Estimates, from a fitted model

# ML-estimated electrical resistivity [μΩ cm]
Pd0.7Pt0.3: 12.0
Nb2P0.65As0.35C: 39.8
Fe5P3: 189
Cu2AlLa2C (Immm, #71): 111
Cu0.0396Ta0.0004PdTe2: 46.2
Ni3GaGd: 61
CrTeSi: 199
GdNiAg: 45.5
SrPFe2As: 164
TmMg3: 16.9
Pd1.08Ge0.06Sn0.94: 29.0
YBiAl: 67
Mn2Tl4.2Pb0.8: 146
HfGeO: 61
In2Cu: 6.9
TeV2As2: 271
CsRh2Se2: 185
ZnScGe: 57
Ti4Mn3Pd5: 71
As2Hf: 201
Co0.32Ru0.68: 18.6
LiB6: 19.9
Ni3GdP: 92
Co9Sr5Si6: 47.6
Cr3TaN0.9As0.1: 115
CaAl8Ni2: 22.5
SmGa1.2Si0.8: 55
MgTbSi: 76
NdNiSbO: 298
Cs4Ge23: 176
Rh2Zr4S: 285
Ti0.8802V0.0978Nb0.1Mn0.922: 90